Cl8NaSbSn2 (P2/m) / ML-r2SCAN+rVV10 / electron band mass 0.81 m0
BaLiS3Sc (Cmcm) / ML-r2SCAN+rVV10 / electron band mass 0.58 m0